At the ML-HSE06 + SOC level, the In₀.₅₆₂₅Ga₀.₄₃₇₅As/aluminum arsenide interface (substrate: InAs₀.₂₅P₀.₇₅(001)) shows an estimated first layer's gap of 0.54 eV.
According to ML-HSE06 + SOC, In0.4375Al0.1875Ga0.375P/GaAs0.125P0.875 on In0.125Ga0.875As(001) has an estimated first layer's gap of 2.0 eV.
According to ML-HSE06 + SOC, the In₀.₂₅Ga₀.₇₅As/Al₀.₆₈₇₅Ga₀.₃₁₂₅As interface (substrate: GaAs(001)) has an estimated first layer's gap of 1.0 eV.
At the ML-HSE06 + SOC level, the indium phosphide/Zn₀.₃₁₂₅Mg₀.₆₈₇₅Se interface (substrate: GaAs(110)) shows an estimated first layer's gap of 1.4 eV.
According to ML-HSE06 + SOC, the Al₀.₁₈₇₅Ga₀.₈₁₂₅N/In₀.₁₂₅Al₀.₃₇₅Ga₀.₅N interface (substrate: GaN(101̄0)) has an estimated first layer's gap of 3.5 eV.
According to ML-HSE06 + SOC, the In₀.₉₃₇₅Ga₀.₀₆₂₅As/Zn₀.₃₇₅Cd₀.₅₆₂₅Mg₀.₀₆₂₅Se interface (substrate: ZnTe(001)) has an estimated first layer's gap of 0.28 eV.
At the ML-HSE06 + SOC level, Si0.15625Ge0.84375/Si0.875Ge0.125 on MgS0.9375Se0.0625(110) shows an estimated first layer's gap of 0.7 eV.
According to ML-HSE06 + SOC, the AlAs₀.₆₂₅Sb₀.₃₇₅/Al₀.₃₁₂₅Ga₀.₆₈₇₅P₀.₆₈₇₅Sb₀.₃₁₂₅ interface (substrate: GaAs(110)) has an estimated first layer's gap of 1.0 eV.
According to ML-HSE06 + SOC, the Ge₀.₉₀₆₂₅Sn₀.₀₉₃₇₅/Ge₀.₈₇₅Sn₀.₁₂₅ interface (substrate: InP(001)) has an estimated first layer's gap of 0.21 eV.
At the ML-HSE06 + SOC level, the Al₀.₈₇₅Ga₀.₁₂₅N/In₀.₁₂₅Al₀.₃₇₅Ga₀.₅N interface (substrate: GaN(0001)) shows an estimated first layer's gap of 4.7 eV.
At the ML-HSE06 + SOC level, the In₀.₈₁₂₅Al₀.₁₈₇₅As/Hg₀.₁₈₇₅Cd₀.₅Mg₀.₃₁₂₅Se interface (substrate: InP(110)) shows an estimated first layer's gap of 0.8 eV.
At the ML-HSE06 + SOC level, HgTe/Hg0.0625Mg0.9375Te on CdTe(001) shows an estimated first layer's gap of 0.12 eV.
According to ML-HSE06 + SOC, the In₀.₅₆₂₅Al₀.₄₃₇₅As/aluminum arsenide interface (substrate: InP(001)) has an estimated first layer's gap of 1.3 eV.
At the ML-HSE06 + SOC level, the gallium arsenide/In₀.₆₈₇₅Ga₀.₃₁₂₅As interface (substrate: InP(001)) shows an estimated first layer's gap of 0.7 eV.
According to ML-HSE06 + SOC, the In₀.₅₆₂₅Al₀.₄₃₇₅As₀.₆₂₅P₀.₃₇₅/In₀.₅Ga₀.₅As interface (substrate: In₀.₈₇₅Al₀.₁₂₅As(001)) has an estimated first layer's gap of 1.3 eV.
At the ML-HSE06 + SOC level, the zinc oxide/In₀.₁₂₅Al₀.₈₇₅N interface (substrate: GaN(0001)) shows an estimated first layer's gap of 2.5 eV.
At the ML-HSE06 + SOC level, the Si₀.₂₈₁₂₅Ge₀.₇₁₈₇₅/tin interface (substrate: Ge(110)) shows an estimated first layer's gap of 0.9 eV.
At the ML-HSE06 + SOC level, Si0.625Ge0.375/In0.3125Ga0.6875P on Ge(110) shows an estimated first layer's gap of 0.9 eV.
At the ML-HSE06 + SOC level, the In₀.₈₁₂₅Ga₀.₁₈₇₅As/GaAs₀.₆₂₅Sb₀.₃₇₅ interface (substrate: GaAs(001)) shows an estimated first layer's gap of 0.45 eV.
At the ML-HSE06 + SOC level, the In₀.₈₇₅Ga₀.₁₂₅As/Cd₀.₁₈₇₅Mg₀.₈₁₂₅S₀.₄₃₇₅Se₀.₅₆₂₅ interface (substrate: GaSb(001)) shows an estimated first layer's gap of 0.26 eV.
According to ML-HSE06 + SOC, the In₀.₇₅Al₀.₂₅As/AlAs₀.₂₅Sb₀.₇₅ interface (substrate: In₀.₆₂₅Al₀.₃₇₅Sb(001)) has an estimated first layer's gap of 0.22 eV.
At the ML-HSE06 + SOC level, the aluminum arsenide/Al₀.₃₁₂₅Ga₀.₆₈₇₅As₀.₆₂₅P₀.₃₇₅ interface (substrate: GaAs(001)) shows an estimated first layer's gap of 2.0 eV.
At the ML-HSE06 + SOC level, the Al₀.₈₇₅Ga₀.₁₂₅P/Al₀.₆₂₅Ga₀.₃₇₅Sb interface (substrate: In₀.₃₁₂₅Al₀.₆₈₇₅As₀.₈₇₅Sb₀.₁₂₅(001)) shows an estimated first layer's gap of 1.4 eV.
According to ML-HSE06 + SOC, the In₀.₅₆₂₅Ga₀.₄₃₇₅As/Al₀.₆₂₅Ga₀.₃₇₅As₀.₅₆₂₅P₀.₄₃₇₅ interface (substrate: In₀.₃₁₂₅Ga₀.₆₈₇₅P(110)) has an estimated first layer's gap of 0.6 eV.